monoclinic C₄H₇N₃O (space group P2₁/c) | ML-HSE06 | static dielectric constant 3.96
amorphous In55Te33S12 | ML-r²SCAN+rVV10 (remark: a learned potential made the glass) | formation energy -0.29 eV/atom
tetragonal B12 Co12 Hf1 W2 (space group I4₁/acd) | ML-GGA-PBEsol | phonon-limited resistivity at 300 K 60 μΩ cm
β-AlIn₀.₅Ga₀.₅O₃/β-Al₀.₇₅Ga₁.₂₅O₃, strained to β-Al₁.₂₅Ga₀.₇₅O₃ (010) | an ML model of a dielectric-dependent hybrid with spin–orbit coupling (remark: this method failed a lab check) | hole barrier from the first layer into the second 0.02 eV
KLuW2O8 (space group C2/c) | ML-r²SCAN (remark: without LO-TO splitting) | highest zone-center phonon 942 cm⁻¹
monoclinic Ga1 In8 U21 Zn7 Zr3 (space group Cm) | ML-r²SCAN | plasma frequency 1.44 eV
AlAs₀.₄₃₇₅Sb₀.₅₆₂₅/AlAs₀.₂₅Sb₀.₇₅, strained to GaSb (001) | ML-HSE06 with spin–orbit coupling (remark: this method failed a lab check) | hole barrier from the first layer into the second -0.06 eV
trigonal Ba2 Br1 Cl1 H2 O2 (space group P3m1) | ML-HSE06 | predicted band gap 5.86 eV
Sr3Ca3Hf4O14 (space group I-4) | ML-PBE0 | predicted band gap 6.53 eV
triclinic ordered Cs₀.₅Rb₀.₅Np₂SbS₈ (space group P1̄) | ML-r²SCAN+rVV10 (remark: without LO-TO splitting) | highest zone-center phonon 433 cm⁻¹
Si channel with a Lu₀.₉Hf₀.₁O₁.₅₅ dielectric | ML-r²SCAN with hybrid band edges (remark: a learned potential made the glass; this method failed a lab check) | electron barrier 1.67 eV
a-Si₀.₄₃Al₀.₃₃Ca₀.₁₂Ti₀.₁₂Ox | ML-r²SCAN+rVV10 (remark: a learned potential made the glass) | formation energy -3.13 eV/atom
tetragonal Ge3 Ti1 Zr4 (space group I4/mcm), neutral Zr vacancy, in the zirconium-rich limit | ML-r²SCAN | formation energy 2.92 eV
Gd3LuSi4O14 (space group Pm) | ML-r²SCAN (remark: without LO-TO splitting) | highest zone-center phonon 1061 cm⁻¹
monoclinic In1 Te12 Tl7 (space group C2/c) | ML-r²SCAN | electron effective mass 0.37 electron masses
YScO3/NaTaO3 on AgNbO3(001) | an ML model of a dielectric-dependent hybrid with spin–orbit coupling (remark: this method failed a lab check) | hole barrier from the first layer into the second 0.21 eV
monoclinic O5 Pb3 Zr1 (space group P2₁/m) | ML-r²SCAN | electronic permittivity 5.52
rhombohedral Al1 Bi1 F6 (space group R3̄) | ML-r²SCAN | electron effective mass 1.11 electron masses
a-Zr-Hf-O (cation ratio Zr:Hf = 84:16) | ML-r²SCAN with HSE06's shift (remark: a learned potential made the glass; this method failed a lab check) | predicted Tauc gap 5.08 eV
SrIr2Si2 (space group Fddd) | ML-PBEsol with spin–orbit coupling | phonon-limited resistivity at 300 K 46.5 μΩ cm
rhombohedral Cr2 F11 Rb1 Sr2 (space group R3), (0001) surface plane, from the bulk band edges | ML-r²SCAN+U | ionization energy 5.86 eV
orthorhombic calcium molybdenum oxide (CaMoO₄) (space group Imma) | ML-r²SCAN | electronic permittivity by r2SCAN 3.28
triclinic Cu1 N6 W1 Zn2 (space group P1) | ML-r²SCAN | hole mass 2.15 m_e
orthorhombic Br7 Ca6 Cl8 In1 (space group Fdd2) | ML-r²SCAN+rVV10 | formation energy -2.33 eV per atom